Output of a DFT surrogate for materials that may not exist:

At the ML-r2SCAN with HSE06 band edges level, hafnium-site silver (AgHf) in Cu4HfSe4 (space group P-43m) (remark: further charges may be stable) shows a (+/0) thermodynamic transition level above the valence band edge of 0.32 eV. According to ML-r2SCAN+rVV10 with HSE06 band edges, selenium-site arsenic (AsSe) in AlSe3Si (space group P-31m) (remark: further charges may be stable) has a (+/0) thermodynamic transition level above the valence band edge of 0.68 eV.